Task: estimate the ML-r2SCAN meta-GGA result for SrPt2AuB (P4mm, #99).
Answer: elastic constant C66 69 GPa

Task: estimate the ML-r2SCAN meta-GGA result for La5Pd2Sn (I4/mcm, #140).
Answer: elastic constant C66 15 GPa

Q: What does ML-r2SCAN meta-GGA give for Gd2OS2 (Pnma, #62)?
A: The elastic constant C66 is 38 GPa.

Task: estimate the ML-r2SCAN meta-GGA result for CrFe2PtAs (P4/mmm).
Answer: elastic constant C66 52 GPa

Task: estimate the ML-r2SCAN meta-GGA result for Y2NiPdZn4 (Amm2).
Answer: elastic constant C66 65 GPa

Task: estimate the ML-r2SCAN meta-GGA result for Ba5MnAl4 (P4/mmm, #123).
Answer: elastic constant C66 28 GPa

Task: estimate the ML-r2SCAN meta-GGA result for CaCo2Ge2 (I-42m, #121).
Answer: elastic constant C66 69 GPa

Task: estimate the ML-r2SCAN meta-GGA result for La3InGa3Bi5Pt3 (P4/mmm, #123).
Answer: elastic constant C66 28 GPa

Task: estimate the ML-r²SCAN+rVV10 result for AgInZrSe3 (P21/m).
Answer: elastic constant C66 18 GPa

Task: estimate the ML-r2SCAN meta-GGA result for ZnGa3Al2 (P-1, #2).
Answer: elastic constant C66 17 GPa

Task: estimate the ML-r2SCAN meta-GGA result for LiTiO(VO4) (Pnma, #62).
Answer: elastic constant C66 47 GPa

Task: estimate the ML-r2SCAN meta-GGA result for BaCu(SeO3)2 (C2/c, #15).
Answer: elastic constant C66 14 GPa

Q: What does ML-r2SCAN meta-GGA give for LaPdPt2Ga (Cmcm, #63)?
A: The elastic constant C66 is 40 GPa.

Task: estimate the ML-r2SCAN meta-GGA result for Ti2PdCoCu2In2 (P-4m2, #115).
Answer: elastic constant C66 24 GPa

Q: What does ML-r2SCAN meta-GGA give for Ta5Zn (Cmmm)?
A: The elastic constant C66 is 73 GPa.

Task: estimate the ML-r²SCAN+rVV10 result for Si3STe6 (P21/m, #11).
Answer: elastic constant C66 12 GPa

Task: estimate the ML-r²SCAN+rVV10 result for Ca4SbAsO (I4mm).
Answer: elastic constant C66 45 GPa

Task: estimate the ML-r2SCAN meta-GGA result for Mg16Zn9Os4Rh3 (Aem2, #39).
Answer: elastic constant C66 54 GPa

Q: What does ML-r2SCAN meta-GGA give for La2Sn3Mo2PdAu (P4/mmm, #123)?
A: The elastic constant C66 is 49 GPa.

Task: estimate the ML-r²SCAN+rVV10 result for CrI2O6 (C2/c, #15).
Answer: elastic constant C66 23 GPa

Q: What does ML-r2SCAN meta-GGA give for CaAu2In4 (I4/mmm, #139)?
A: The elastic constant C66 is 22 GPa.

Q: What does ML-r2SCAN meta-GGA give for Ta4Nb8TeS2 (P4/nmm)?
A: The elastic constant C66 is 90 GPa.

Q: What does ML-r2SCAN meta-GGA give for Sc2MoN4 (Imma, #74)?
A: The elastic constant C66 is 103 GPa.

Q: What does ML-r2SCAN meta-GGA give for CaNi5Si3 (Cmcm, #63)?
A: The elastic constant C66 is 71 GPa.